Learned estimates of DFT results for real and hypothetical materials (not first-principles results).

ML-r²SCAN run on Zn3Pt4MgY2 [P-4m2] finished: R(650 nm) = 63.9 %
ML-r²SCAN run on NdSr3CNCl2 [Pnma] finished: frequency of the most intense IR-active phonon = 371 cm-1
ML-r²SCAN run on Co6AgSi12 [R-3] finished: absorption cross section per unit volume of a small sphere in water from 400 to 700 nm = 9.6 μm²/μm³
ML-r²SCAN run on Sn8PdLa2 [P-3m1] finished: Pugh ratio (K/G) = 2.31
ML-r²SCAN run on RuRh6Ge [P4/mmm] finished: ε″ (interband, 1.5 eV) = 65
ML-r²SCAN run on Ba2NiGaN3 [Pbca] finished: E_coh per atom = 4.26 eV per atom
ML-r²SCAN run on Sn3PdCo4La2 [P-4m2] finished: √⟨v_F²⟩ = 2.48 ×10⁵ m/s
ML-r2SCAN+rVV10 run on NbTaO2F6 [P4/mmm] finished: lattice vibrational free energy at 1000 K = -290 meV per atom
ML-r²SCAN run on HfZr3Ga6Ni4Sn2 [P-6] finished: lightness (L*) = 77.9
ML-HSE run on Sn2NiSrTe6 [Pmmn] finished: magnetic moment = 0.000 Bohr magnetons per atom
ML-r2SCAN+rVV10 run on film of Ni(111) on V-terminated V3Si(001) (remark: this method failed a lab check) finished: contact angle θ = 27 deg
ML-r²SCAN run on AlCo6Cr [P3m1] finished: volume dependence of the magnetic moment, ∂ln m/∂ln V = 1.42
ML-r²SCAN run on Pt4TiSr2Ge3 [P-4m2] finished: √⟨v_F²⟩ = 3.48 ×10⁵ m/s
ML-r²SCAN run on Ni2MgB [C2/c] finished: absolute spin polarisation at the Fermi level = 2.7 %
ML-r²SCAN run on Ga8NiLa2 [P4/mmm] finished: elastic constant C44 = 43.9 GPa
ML-r²SCAN run on Al4Ni2Co [I4_1md] finished: spin polarization at the Fermi level = 9 %
ML-r2SCAN+rVV10 run on glassy Hf0.52La0.48O1.76 (remark: a learned potential made the glass) finished: ⟨CN_cation⟩ = 6.56
ML-r²SCAN run on Au5Ni2ScAc2 [P2_12_12] finished: magnetization = 0.018 T
ML-r²SCAN run on Al6GaAg5 [C2/m] finished: R(650 nm) = 76.5 %
ML-r2SCAN+rVV10 run on Sc7SnBr12 [Aea2] finished: Debye characteristic temperature = 211 K
ML-r²SCAN run on Al2AgLa3 [P4/mmm] finished: density of states at the Fermi energy = 0.65 per eV per atom
ML-r²SCAN run on Ca2La2HfNi3 [Cmm2] finished: hydrostatic bulk modulus = 40 GPa
ML-r2SCAN+rVV10 and r2SCAN run on Hg3P4 [Fdd2] finished: largest electromechanical coupling k_t² = 0.76 %
ML-r²SCAN run on Sn2Au2Sr3 [C2/m] finished: R_min at the reflectivity dip = 40.4 %